Surrogate-model predictions

crystal  method  ideal work of separation (W_sep) [J m-2]
Fm-3m SrTe(100) on P2/c MgWO4(010)  ML-r2SCAN+rVV10  0.8
P63mc GaN(0001)A on R-3m AgScO2(0001)  ML-r2SCAN+rVV10  1.9